Estimates, from a fitted model

Table. ML-estimated C11 [GPa].
Co0.86Fe0.14 247
LaSb12Rh4 173
PbMg0.2Nb0.8O3 152
Al$_2$Ti$_2$Te$_4$S$_3$ 72
Fe$_{0.23}$Mn$_{0.77}$ 156
V$_{0.67}$Cr$_{0.33}$ 307
GdCd6 92
ZnMgPt$_2$ 245
NaHg2Br4Cl 24.1
Ti$_{1.8}$V$_{0.2}$O$_3$ 326
Na$_2$CaCuF$_6$ 98
LaEu$_4$Sn$_{12}$ (space group No. 204) 83
Mn$_{0.98}$Mg$_{0.01}$Ca$_{0.01}$SiO$_3$ 183
Zn$_{0.74}$Fe$_{0.18}$Mg$_{0.064}$Ni$_{0.016}$Al$_2$O$_4$ 289
NaCr2Ag3O8 85
CsBaF$_3$ 66